A fitted model's guesses for possibly hypothetical materials (not calculations):

ML-r2SCAN gives amorphous Fe62Hf19Ta19 (remark: a learned potential made the glass; the modulus is about 15% above a fully relaxed glass's) a Young's modulus of 129 GPa. ML-r2SCAN+rVV10 gives amorphous 50La2O3-29Sc2O3-21Al2O3 (mol%) (remark: a learned potential made the glass) a density of 5.16 g/cm^3. ML-r2SCAN+rVV10 with HSE06 band edges gives Au(111) on a TiO2-terminated BaTiO3(001) substrate an electron Schottky barrier of 0.54 eV. ML-r2SCAN+rVV10 predicts that amorphous 74.2SnO2·20.1Ga2O3·5.7In2O3 (remark: a learned potential made the glass) has a ΔEf of -1.82 eV atom⁻¹. ML-r2SCAN+rVV10 gives PuIBrF (I-4) a hole eff. mass of 18.0 m_e. ML-r2SCAN+rVV10 with HSE06 band edges gives Cu(001) on a Sr-terminated SrZrO3(101) substrate an electron Schottky barrier of 1.77 eV. ML-r2SCAN+rVV10 predicts that C2H7NaO4S2 (#33) has a hole eff. mass of 7.9 m_e. ML-r2SCANh predicts that RhIn7Rb8Se8S8 (#5) has a formation enthalpy of -1.08 eV atom⁻¹. ML-r2SCAN+rVV10 predicts that Fe8H8BF2LiN2O4 (P21/m) has a modulus of rigidity of 26.3 GPa. ML-r2SCAN+rVV10 with HSE06 band edges predicts that the cubic YNiBi(110)/C-type Gd2O3(110) interface (remark: 4f levels left out) has a hole barrier from the film into the substrate of 3.97 eV. ML-r2SCAN predicts that GeW2O6 (P21/c) has an estimated energy gap of 0.00 eV. ML-HSE06 gives a selenium antisite on the mercury site (Se_Hg) in Hg3BeSe4 (#215) (remark: further charges may be stable) a charge-state transition level (+/0) referenced to the VBM of 0.31 eV. ML-r2SCAN+rVV10 with HSE06 band edges predicts that Cu(111) on a La-terminated La2SiO5(010) substrate has an electron Schottky barrier of 2.51 eV. ML-r2SCAN+rVV10 predicts that amorphous Hf55Ba20Si16P9 oxynitride with 22% N (remark: a learned potential made the glass) has a density of 6.88 g/cm^3. ML-r2SCAN gives Fe2B3 (P63/mmc) a direction-averaged coefficient of linear thermal expansion (CLTE) at 300 K of 6.6 ×10⁻⁶ K⁻¹. ML-RPBE predicts that a (110)-oriented surface of V6SiB (#26) has a RPBE-calculated nitrogen adsorption energy ΔE_N* of -2.34 eV. ML-r2SCAN predicts that RbAgI2 (R-3m) has an incompressibility of 16.6 GPa. ML-HSE06 predicts that V2Cu3Bi4O14 (#2) has an optical dielectric constant of 4.84. ML-r2SCAN gives a dilute Sb solute in Hf (P6/mmm) an enthalpy of dissolution of the solute from its elemental form of -0.82 eV. ML-r2SCAN+U gives a neutral oxygen-site vacancy (v_O) in Cu2VO7P (#8) (μ_O at the O-rich limit) a formation enthalpy of 2.64 eV. ML-r2SCAN+rVV10 predicts that the NiSi2(111)–single-layer MoS2 interface has an ideal work of separation (unrelaxed) of 0.37 J m-2. ML-r2SCAN predicts that TiCuRuRh (Pmmm) has a formation enthalpy of -0.40 eV atom⁻¹. ML-HSE06 predicts that amorphous 39.2Al2O3-46.2SiO2-14.6Sc2O3 (mol%) (remark: a learned potential made the glass) has an estimated Eg (with band tails) of 5.54 eV. ML-DD-RSH-CAM predicts that a nitrogen-site vacancy (V_N) in WCaON2 (#33) (remark: further charges may be stable) has a charge-state transition level (0/-) referenced to the VBM of 2.33 eV. ML-r2SCAN gives CdGaO4B (#37) an average electron effective mass of 0.40 m_e. ML-r2SCAN+rVV10 with HSE06 band edges predicts that Cu(001) on a NaF(001) substrate has an electron Schottky barrier of 3.98 eV. ML-r2SCAN+rVV10 predicts that a film of cubic Ar(111) on tetragonal InGaSb2(100) [zincblende (110)] (remark: this method failed a lab check) has an ideal work of separation (W_sep) of 0.12 J m-2. ML-r2SCAN gives amorphous Si0.59Ta0.22Al0.13Mg0.06O1.3N0.457 (remark: a learned potential made the glass) an estimated Eg (with band tails) of 2.69 eV. ML-r2SCAN+rVV10 gives Cmcm CrB(021) on P63/mmc MoS2(0001) (remark: this method failed a lab check) an ideal work of separation (W_sep) of 1.69 J m-2. ML-r2SCAN predicts that amorphous Co48Fe47Zr5 (remark: a learned potential made the glass; the modulus is about 15% above a fully relaxed glass's) has a Young's modulus of 153 GPa. ML-r2SCAN gives La5In3S (P63/mcm) a free-carrier plasma frequency of 1.61 eV. ML-r2SCAN+rVV10 gives Pnma Sb2Se3(100) on P-43m Cu3VSe4(110) (remark: this method failed a lab check) an ideal work of separation (W_sep) of 0.49 J m-2.